Estimated by a model fitted to DFT

1. Sn(110)/c-BN(110) interface: ML-r2SCAN+rVV10 (remark: this method failed a lab check: work of separation) work of separation 0.38 J/m²
2. RuAl(110) in contact with Y<sub>2</sub>Si<sub>2</sub>O<sub>7</sub>(110): ML-r2SCAN+rVV10 (remark: this method failed a lab check: a work of adhesion's change between two substrates) work of separation 1.15 J/m²